Estimates, from a fitted model

ML-estimated static dielectric constant
Sr2FeGe2O7 9.5
CGaLi 15.6
Ca5Ta2Nb2O15 34.0
ZnTePdO6 12.8
NdGa0.7Al0.3O3 (space group No. 62) 20.2
CuI2 7.9
YInTi2O7 (space group No. 5) 30.7
Eu2SnPbO5 22.3
Nd9Pb2Se6N3O7 28.6
HoBiO3 (space group No. 62) 35.7
Ce2HgHO3 21.6
Ba0.39HfPb0.61O3 67
La10Pb6O21 29.3
Ca2Ge2CoO7 12.4
ScTlZn4Cr2Se12 13.8
ScFe2NbO6 21.3